Surrogate-model predictions

Fm-3m Li2Te(110) on I-42m Cu2HgGeS4(110)
functional: ML-estimated r²SCAN+rVV10
work of separation: 0.56 J/m²

fcc Co(100)/YB2(10-11)
functional: ML-estimated r²SCAN+rVV10
work of separation: 3.58 J/m²